Crystal; Space group; Case; Functional; Remark; Result
a-SnO1.71N0.19/4H-SiC interface; -; -; ML-r²SCAN with hybrid band edges; "a learned potential made the glass; this method failed a lab check"; electron barrier -1.85 eV
(0001)-oriented rhombohedral SnAlSe3 surface; #148; -; ML-r²SCAN+rVV10; -; ionization potential 5.76 eV
cubic PdSb3; #204; -; ML-r2SCAN; -; resistivity at 300 K 49 μΩ cm
S-As-Hf glass (31 at.% As and 18 at.% Hf, balance S); -; -; ML-r²SCAN+rVV10; a learned potential made the glass; density 4.90 g/cm³
AlN(000-1)/NbAl3 interface; -; -; ML-r²SCAN with HSE06 band edges; this method failed a lab check; electron barrier 1.71 eV
AlZrHfON glass (13 at.% Al, 11.6 at.% Zr, 11.6 at.% Hf, 60 at.% O and 3.8 at.% N); -; -; ML-r²SCAN+rVV10; a learned potential made the glass; Young's modulus 149 GPa
AuAl2(111)–single-layer ZrNCl interface; -; -; ML-r²SCAN+rVV10; -; unrelaxed work of separation 0.36 J/m²
junction between In0.4375Ga0.5625Sb and InAs0.75P0.25, coherently strained to (001)-oriented GaSb; -; -; ML-HSE06 + SOC; this method failed a lab check; electron barrier from the first layer into the second -0.66 eV
MgCa4Au2O8; I4/mmm; Au on Mg's site; ML-r²SCAN with HSE06 band edges; further charges may be stable; transition level above valence band (+1/0) 1.47 eV
orthorhombic La(HSeO3)(SeO3)·2H2O; #19; -; ML-r²SCAN+rVV10; -; energy of formation -1.45 eV per atom
YAuZn2; Cmcm; (011) surface; ML-r2SCAN; -; adsorption energy of CO by r2SCAN -1.17 eV
crystalline Ni3Al/a-HfO2 gate stack; -; -; ML-r2SCAN; "a learned potential made the glass; this method failed a lab check"; effective work function 4.36 eV
La2MgZnTe5; Cmc21; F on Te's site; ML-r²SCAN+rVV10 with HSE06 band edges; further charges may be stable; transition level above valence band (+1/0) 1.29 eV
tetragonal Ir5Ba3O15; #127; Ba–Ir antisite pair, charge: 0; ML-r2SCAN; -; energy to exchange two nearby atoms 5.62 eV
Fd-3m LaRu2(110) on P-4m2 InGaSb2(100) [zincblende (110)]; -; -; ML-r²SCAN+rVV10; this method failed a lab check; work of separation 2.43 J/m²
In0.125Al0.875N/Al0.25Ga0.75N on AlN(0001); -; -; ML-HSE06 + SOC; this method failed a lab check; hole barrier from the first layer into the second -0.30 eV